Surrogate-model predictions (not simulated directly).

| Compound | Symmetry | System | Theory | Remark | Result |
|---|---|---|---|---|---|
| MnCo2Al4 | No. 166 | (01-15) facet | ML-r2SCAN meta-GGA | - | surface energy γ 1.97 J/m2 |
| ZrW24Mo7 | No. 225 | - | ML-r2SCAN+rVV10, from the Fermi surface | - | average plasma frequency ωp 6.30 eV |
| K3TlO3 | P21/c | - | ML-r2SCAN+rVV10 | - | effective hole mass 14.9 m_e |
| amorphous Hf62Ba38 oxide | - | - | ML-r2SCAN+rVV10 | a learned potential made the glass | formation energy relative to the pure elements -3.57 eV atom⁻¹ |
| Cs2Rb2Ag2SeS3 | No. 2 | - | ML-DD-r2SCANH with spin-orbit coupling | - | predicted energy gap 2.44 eV |
| Sr4PdSe3 | R-3m | - | ML-r2SCAN+rVV10 | - | shear modulus 26.8 GPa |
| MoIr3 contact on Ge(110) | - | - | ML-r2SCAN meta-GGA | - | specific interface energy γi 1.00 J/m2 |
| junction between NaNbO3 and SrSnO3, coherently strained to (001)-oriented Sr0.5Pb0.5Ti0.75Ge0.25O3 | - | - | an ML model of a dielectric-dependent hybrid + SOC | this method failed a lab check | barrier height for holes going from NaNbO3 to SrSnO3 0.61 eV |
| Eu2Ni5Ge4 | No. 12 | - | ML-r2SCAN+rVV10 | - | E_form -0.52 eV atom⁻¹ |
| amorphous Zr52Bi38Hf10 oxide | - | - | ML-r2SCAN+rVV10 | a learned potential made the glass | formation energy relative to the pure elements -2.86 eV atom⁻¹ |
| BeSiN2 | No. 122 | sulfur incorporated on the nitrogen sublattice (SN), optimal growth conditions for forming the defect | ML-r2SCAN with HSE06 band edges | further charges may be stable | defect formation energy E^f for a mid-gap Fermi level 2.29 eV |
| Sr2ScPO6 | No. 225 | lanthanum incorporated on the strontium sublattice (LaSr) | an ML model of the study of a defect (r2SCAN, against HSE06's band edges, with one trapped carrier's self-interaction removed) | further charges may be stable | ΔEf of the defect at midgap under optimal growth conditions for its formation -0.57 eV |
| CaAlRhO4 | Pnma | - | ML-r2SCAN meta-GGA | - | predicted energy gap 1.84 eV |
| Sr6La2In4O15 | No. 5 | - | ML-r2SCAN meta-GGA | - | static relative permittivity 20.7 |
| Ca2TaO4 | No. 44 | - | ML-r2SCAN meta-GGA | - | E_form -3.13 eV atom⁻¹ |
| F in Co at 500 K | - | - | ML-r2SCAN meta-GGA | - | ΔG_seg (bulk → GB) -1.31 eV |
| LiBCl4 | Pm | - | ML-r2SCAN+rVV10 | - | predicted energy gap 6.38 eV |
| Tl2Pd2O7 | Fd-3m | - | ML-r2SCAN meta-GGA | - | E_form -0.72 eV atom⁻¹ |
| R3m NiS(11-20) on R-3c InF3(10-14), fit 2 | - | - | ML-r2SCAN+rVV10 with HSE06 band edges | this method failed a lab check | n-SBH 1.75 eV |
| YRhO3 | No. 194 | - | ML-r2SCAN+U | without LO-TO splitting | top zone-centre optical mode 673 1/cm |
| Mg2CdTe3 | Cc | - | ML-r2SCAN+rVV10 | - | isotope-pure κph at T = 300 K, averaged over directions (BTE, r2SCAN) 4.7 W m-1 K-1 |
| BaGaC3 | No. 191 | (10-10) facet | an ML model of the study of adsorption in HSE06 (starting from r2SCAN+rVV10's structures) | - | adsorption energy E_ads of CO calculated with the HSE06 hybrid functional -0.80 eV |
| Ag3Sn contact on 3C-SiC(110) | - | - | ML-r2SCAN meta-GGA | - | specific interface energy γi 2.28 J/m2 |
| GeCl2F2 | No. 15 | sulfur incorporated on the fluorine sublattice (SF) | ML-r2SCAN+rVV10 with HSE06 band edges | further charges may be stable | E(0/−) - E_VBM 3.77 eV |
| a-Hf59H41 (ρ = 2.229 g/cm³) | - | - | ML-r2SCAN+rVV10 | a learned potential made the glass | formation energy relative to the pure elements -0.32 eV atom⁻¹ |
| amorphous 61.5SiO2·28.2B2O3·10.3CaO | - | - | ML-r2SCAN meta-GGA | a learned potential made the glass | dielectric constant κ (static) 4.40 |
| CeCrCl6 | No. 174 | - | ML-HSE06 hybrid DFT | - | predicted energy gap 3.12 eV |
| Hf7ThO16 | No. 119 | Hf–Th antisite pair, charge: 0 | ML-r2SCAN meta-GGA | - | formation energy of a pair of neighbouring anti-site defects 0.19 eV |
| V2Se3S | No. 164 | (0001) facet | ML-r2SCAN+rVV10 | - | electron work function 5.59 eV |
| β-Al0.25Ga1.75O3/β-Al1.25In0.25Ga0.5O3 on β-AlIn0.5Ga0.5O3(−201) | - | - | an ML model of a dielectric-dependent hybrid + SOC | this method failed a lab check | barrier height for holes going from β-Al0.25Ga1.75O3 to β-Al1.25In0.25Ga0.5O3 0.16 eV |
| Nd2O2S(0001)/Ba2TiO4(001) stack | - | - | ML-r2SCAN+rVV10 | this method failed a lab check | work of separation 0.72 J/m2 |
| bilayer AuNiTe4 | - | - | ML-r2SCAN+rVV10 | this method failed a lab check | work of separation 0.579 J/m2 |